Formula	Space group	Method	Elastic stiffness C12 [GPa]
tetragonal MoSi₂Zr₂	#127	ML-DFT-r2SCAN	98